In place of calculations or measurements, all entries below give a machine-learned model's estimate of what the named method would yield. Some random noise has been added.

Result for the first-neighbour pair formed by one Ni atom in an interstitial position and As at a site normally held by Si in Si, ML-predicted HSE06 level, pair stabilization energy (energy saved by combining two neutral defects into a neutral complex): 0.5 eV.
Property: work of separation; system: Ru(0001) on SrO(110) (rock salt structure) with O at an areal density of 12.5 nm^-2 between them (remark: not checked against measurements); ML-predicted r2SCAN value: 1.0 J/m2.
Estimated neutral-pair binding energy for substitutional Ag on the Y site and one vanadium atom in an interstitial position on neighbouring sites in bixbyite Y2O3 (ML-predicted HSE06): 7.14 eV.
Note that the ML-predicted r2SCAN energy of segregation (dopant at the optimal interface site minus dopant in the semiconductor) for an extra Li atom between lattice sites located at the Si(001)/amorphous Hf0.5Zr0.5O1.45N0.36 boundary (remark: an idealized interface; a learned potential made the glass) is -1.85 eV.
Going by ML-predicted HSE06, the neutral binding energy (referenced to the two isolated neutral defects, positive if pairing is favoured) for the nearest-neighbour pair of substitutional C on the Al site and interstitial Fe in Al2O3 (C2/m) should be 3.86 eV.
For a substitutional Zn atom at the Ge(001) face beneath a layer of TiSi2 (remark: an idealized interface), ML-predicted r2SCAN gives the best-site segregation energy as -1.48 eV.
Note that the ML-predicted r2SCAN relaxed work of separation (impurity left on the energetically preferred surface) for Ru(0001) deposited over 8.3 F atoms per square nanometre on Zr-ended orthorhombic perovskite-type CaZrO3(010) (remark: not checked against measurements) is 1.1 J/m2.
Entry for the vanadium interstitial at the boundary between SiGe(001) and a film of ZrSi2 (C49) (remark: an idealized interface): ML-predicted r2SCAN interface segregation energy (referenced to the dopant inside the semiconductor, negative if the best interface site attracts it) = -2.23 eV.
Method: ML-predicted r2SCAN; property: segregation energy (best interface site versus semiconductor bulk, negative values favour pile-up); structure: a single Ge atom replacing Si at the interface of Si(111) with an overlayer of TaNi2 (relaxed from COD 1522278) (remark: an idealized interface); value: about 0.28 eV.
The neutral complex binding energy that ML-predicted HSE06 assigns to the first-neighbour pair formed by an extra Hf atom between lattice sites and Nb on the Si sublattice in β-Si3N4 is 1.7 eV.
This section concerns the Mn_i defect bound to a vacancy decorated with one B on adjacent substitutional sites in Si (remark: all defects neutral), whose binding energy of the added interstitial in ML-predicted HSE06 is about 4.0 eV.
If ML-predicted HSE06 is used for a vacancy whose nearest neighbours include three S and one Sn in germanium, the resulting cluster binding energy (isolated neutral vacancy and dopants minus the neutral cluster) is 6.7 eV.
Applied to one W atom in an interstitial position at the buried interface of TiIr (relaxed from COD 1523519)-covered Si(110) (remark: an idealized interface), ML-predicted r2SCAN gives the segregation energy (minimum dopant energy over interface sites minus its energy within the semiconductor) as about -2.54 eV.
